Output of a DFT surrogate for real and hypothetical materials (not first-principles results)

We ran ML-r2SCAN+rVV10 with HSE06 band edges on the P2O5(100)/BAs(110) heterojunction and found that its barrier height for electrons going from BAs to P2O5 is -0.03 eV.